| compound | symmetry | system | method | remark | result |
|---|---|---|---|---|---|
| TiAl (101) on a matlockite-structured LaOBr (001) substrate | - | - | ML-r²SCAN+rVV10 | this method failed a lab check | separation work 0.3 J/m2 |
| In0.3125Al0.4375Ga0.25N/AlGaN (Al fraction 0.1875) heterostructure (substrate: GaN(0001)) | - | - | ML-HSE06 + spin-orbit coupling | this method failed a lab check | VBO (In0.3125Al0.4375Ga0.25N relative to Al0.1875Ga0.8125N) 0.2 eV |
| NH4V(NH3)O(PO4) | P21 | - | ML-r²SCAN+U+rVV10 | without LO-TO splitting | top zone-centre optical mode 3548 cm-1 |
| non-crystalline B0.75Y0.25O1.5 | - | - | ML-r²SCAN+rVV10 | a learned potential made the glass | formation energy per atom (E_form) -2.9 eV per atom |
| Ti7V2Ni9Ge8Br7 | P4/mmm | - | ML-r²SCAN, from the Fermi surface | - | mean plasma energy ħω_p 1.7 eV |
| GaAl3N4 | Cm | Si on Ga's site | ML-hybrid DFT (HSE06) | further charges may be stable | trap level Et − Ev (+1/0) 4.9 eV |
| GaAs/GaAsP (P fraction 0.3125) heterostructure (substrate: In0.125Ga0.875As(001)) | - | - | ML-HSE06 + spin-orbit coupling | this method failed a lab check | VBO (GaAs relative to GaAs0.6875P0.3125) 0.1 eV |
| CuGa2AsTe2 | I-4m2 | (100) facet, from the bulk band edges | ML-r²SCAN+rVV10 | - | ionization potential 4.6 eV |